Learned estimates of DFT results for possibly hypothetical materials (not calculations):

K2Li2ThSe4 (space group C2/m) / ML-r²SCAN+rVV10 / hole mass: 1.50 m_e
NiIn₂SnO₆ (space group R3) / ML-r²SCAN+U / hole mass: 6.6 m_e
Li₂MgZnN₂ (space group I-42d) / ML-DFT-r2SCAN / hole mass: 1.19 m_e
PbY₂Si₂S₈ (space group Cc) / ML-r²SCAN, averaged at 300 K, over all directions / mean hole mass: 3.7 mₑ
Mn₃SiO₈ (space group Iba2) / ML-r²SCAN+U+rVV10 / hole mass: 4.1 m_e
CaGe₂Br₆·6H₂O (space group C2/m) / ML-r²SCAN+rVV10 / hole mass: 2.94 m_e
Hf3Zr2Sn4Ge6S30 (space group R3) / ML-r²SCAN+rVV10 / hole mass: 2.43 m_e
Ca₃SnSe₄ (space group R-3m) / ML-r²SCAN+rVV10 / hole mass: 0.66 m_e
TlK₂InCl₄ (space group P2/m) / ML-r²SCAN+rVV10 / hole mass: 4.2 m_e
PbScInBr₆ (space group P312) / ML-r²SCAN+rVV10 / hole mass: 1.28 m_e
Ba2Cu2FeAlO7 (space group Ima2) / ML-r²SCAN+U / hole mass: 1.87 m_e
AgAu₃₁S₁₆ (space group Amm2) / ML-r²SCAN, without spin-orbit coupling, averaged at 300 K, over all directions / mean hole mass: 1.73 mₑ
La₃InCrS₇ (space group P1) / ML-DFT-r2SCAN / hole mass: 9.6 m_e
Mg₂SiSe₈O₂₈ (space group P2₁/c) / ML-DFT-r2SCAN / hole mass: 14.3 m_e
GdCu₃O₃ (space group C2/c) / ML-DFT-r2SCAN / hole mass: 3.5 m_e
K₂YF₅ (space group Cmcm) / ML-DFT-r2SCAN / hole mass: 10.2 m_e
Pd2RuF8 (space group C2/m) / ML-DFT-r2SCAN / hole mass: 6.1 m_e
SrNiGeO₆ (space group C2) / ML-r²SCAN+U / hole mass: 5.8 m_e
Y₃GaSe₆ (space group Cmc2₁) / ML-DFT-r2SCAN / hole mass: 0.74 m_e
K₂SBr₂F₄ (space group I4/m) / ML-r²SCAN+rVV10 / hole mass: 2.59 m_e
Au4ICl3 (space group P21) / ML-r²SCAN+rVV10 / hole mass: 0.99 m_e
GeSb4TeSe4S3 (space group P-4) / ML-DFT-r2SCAN / hole mass: 1.13 m_e
Rh₂GeO₅ (space group P-1) / ML-r²SCAN+U / hole mass: 3.5 m_e
Ca2MgCd3Se6 (space group Ccce) / ML-r²SCAN+rVV10 / hole mass: 0.79 m_e
K2CaY2Te5 (space group R3m) / ML-r²SCAN+rVV10 / hole mass: 0.58 m_e
Ba₂SiS₄ (space group P2₁/m) / ML-r²SCAN+rVV10 / hole mass: 1.17 m_e
Mg₂CdCl₆ (space group C2/m) / ML-r²SCAN+rVV10 / hole mass: 2.16 m_e
LiW6CCl18 (space group P1) / ML-r²SCAN+U / hole mass: 16.4 m_e
Ge₂Se₃O (space group Cm) / ML-r²SCAN+rVV10 / hole mass: 1.37 m_e
RbTl(CO₃)₂ (space group C2/c) / ML-DFT-r2SCAN / hole mass: 4.2 m_e
ScGaO₃ (space group P6₃/mmc) / ML-DFT-r2SCAN / hole mass: 1.76 m_e
HfOsIrAl (space group F-43m) / ML-DFT-r2SCAN / hole mass: 0.165 m_e